Estimated by a model fitted to DFT

When the Fm3̄m Ir₂P(111)/P6/mmm MgB₂(101̄0) interface is calculated with ML-predicted r²SCAN+rVV10, the work of separation (WoS) is 4.13 J/m². When the Fddd TiGe₂(111)/Pm3̄m TbZn(110) interface is calculated with ML-predicted r²SCAN+rVV10, the work of separation (WoS) is 2.24 J/m². We ran ML-predicted r²SCAN+rVV10 on the P4/mmm MnPt(101)/P6₃/mmc SrIn₂P₂(0001) interface (remark: this method failed a lab check: work of separation) and found that its work of separation (WoS) is 2.15 J/m². When the P4/mcc NbTe₄(100)/I4/mmm Ca₄Sb₂O(001) interface is calculated with ML-predicted r²SCAN+rVV10 (remark: this method failed a lab check: work of separation), the work of separation (WoS) is 0.49 J/m².